Estimated by a model fitted to DFT

At the surrogate r²SCAN+rVV10 level, a film of TaN(11-20) (P-6m2) on orthorhombic LaYO3(110) (remark: this method failed a lab check: work of separation) shows a W_sep of 2.24 J/m².

According to surrogate r²SCAN+rVV10, a film of tetragonal NbP(101) on cubic PtSn2(110) has a W_sep of 1.82 J/m².

According to surrogate r²SCAN+rVV10, Pm-3m ThRh3(100) on P63/mmc MnBi(10-10) has a W_sep of 3.46 J/m².

At the surrogate r²SCAN+rVV10 level, a film of rhombohedral PdCoO2(0001) on SnSe(111) (Cmcm) (remark: this method failed a lab check: work of separation) shows a W_sep of 2.86 J/m².

At the surrogate r²SCAN+rVV10 level, a film of cubic HoTl(111) on trigonal V6C5(0001) shows a W_sep of 3.54 J/m².

At the surrogate r²SCAN+rVV10 level, Pa-3 ZnSe2(100) on Pca21 PtGeSe(010) shows a W_sep of 1.1 J/m².

According to surrogate r²SCAN+rVV10, a film of C11b TaNi2(001) on cubic LaCd(110) has a W_sep of 3.19 J/m².

At the surrogate r²SCAN+rVV10 level, a film of tetragonal Ni3P(101) on hexagonal Na3P(0001) (remark: this method failed a lab check: work of separation) shows a W_sep of 1.42 J/m².